# Machine-learning estimates for real and hypothetical materials

[ML-HSE06] Ba3Gd2Zn2PtO10 (C2/m): electronic part of the relative permittivity (εel) = 4.21
[ML-r²SCAN and HSE06] Sr5TiInBi3O16 (P63/m): electronic part of the relative permittivity (εel) = 4.22
[ML-HSE06] B2PdO4 (Pbam): electronic part of the relative permittivity (εel) = 3.83
[ML-HSE06] Ba2AgO2Br (R-3m): electronic part of the relative permittivity (εel) = 3.39